crystal; symmetry; method; plasma frequency [eV]
Th2Se2S; R-3m; ML-r2SCAN; 2.90